These calculated values have been blurred a little, so none is exact

approximate HSE run on anatase TiO2 [I41/amd], Al on Ti's site next to N on O's site finished: (+1/+4) defect level above the top of the valence band = 2.38 eV
approximate HSE run on α-Al2O3 [R-3c], Cl on O's site next to Zr on Al's site (remark: some electrons of Cl_O–Zr_Al(-3) may be the host's own; the host may rearrange around Cl_O(-1)) finished: pairing energy for Cl_O[-1] + Zr_Al[-1] + e⁻ -> (Cl_O–Zr_Al)[-3] (positive = bound) = 1.78 eV